Surrogate-model predictions

Calculations on sodium(110)/aluminium diboride-structured magnesium diboride (10−11) with ML-predicted r2SCAN+rVV10 (remark: this method has passed no lab check, and failed one on pairs that react) yield a W_sep of 1.07 J m⁻².

With ML-predicted r2SCAN+rVV10, we obtain for calcium(110) [Fm-3m] grown on iron rhodium (100) [Pm-3m] a W_sep of 2.85 J m⁻².

Calculations on P42/mnm GeO2(100) on I-42d CuAlTe2(110) with ML-predicted r2SCAN+rVV10 yield a W_sep of 0.87 J m⁻².

Calculations on rubidium calcium fluoride (100) [Pm-3m] grown on copper(I) chloride (110) [F-43m] with ML-predicted r2SCAN+rVV10 yield a W_sep of 0.23 J m⁻².

With ML-predicted r2SCAN+rVV10, we obtain for P63/mmc MoTe2(0001) on P-3m1 MgO2H2(0001) a W_sep of 0.24 J m⁻².

Calculations on SrGa4(112) [I4/mmm] grown on KLaO2(0001) [R-3m] with ML-predicted r2SCAN+rVV10 (remark: this method failed a lab check: work of separation) yield a W_sep of 0.35 J m⁻².

With ML-predicted r2SCAN+rVV10, we obtain for YCo5(0001) [P6/mmm] grown on PtCoO2(0001) [R-3m] a W_sep of 5.98 J m⁻².

Calculations on SrAg5(0001) [P6/mmm] grown on sodium(110) [Im-3m] with ML-predicted r2SCAN+rVV10 yield a W_sep of 1.15 J m⁻².

Calculations on Sb2Te(0001) [P-3m1] grown on aluminum niobate (001) [C2/m] with ML-predicted r2SCAN+rVV10 (remark: this method failed a lab check: work of separation) yield a W_sep of 0.25 J m⁻².

With ML-predicted r2SCAN+rVV10, we obtain for Pa-3 PdAs2(111) on F-43m InP(111)A (remark: this method failed a lab check: work of separation) a W_sep of 1.75 J m⁻².

With ML-predicted r2SCAN+rVV10, we obtain for strontium disulfide (001) [I4/mcm] grown on barium hydride chloride (001) [P4/nmm] a W_sep of 0.43 J m⁻².

Calculations on R-3m Sb2Te2Se(0001) on Pmn21 Cu2ZnSiS4(010) with ML-predicted r2SCAN+rVV10 yield a W_sep of 0.3 J m⁻².

Calculations on I-42d SiO2(001) on R-3c IrF3(10-11) with ML-predicted r2SCAN+rVV10 yield a W_sep of 1.63 J m⁻².

Calculations on nickel(111)/anti-CdI2-structured tantalum hemicarbide (01−11) with ML-predicted r2SCAN+rVV10 (remark: this method has passed no lab check, and failed one on pairs that react) yield a W_sep of 4.27 J m⁻².

With ML-predicted r2SCAN+rVV10, we obtain for MgBe2N2(0001) [P-3m1] grown on yttrium oxyfluoride (0001) [R-3m] a W_sep of 0.45 J m⁻².

Calculations on Pd20Te7(01-12) [R-3] grown on YGe3(010) [Cmcm] with ML-predicted r2SCAN+rVV10 yield a W_sep of 3.07 J m⁻².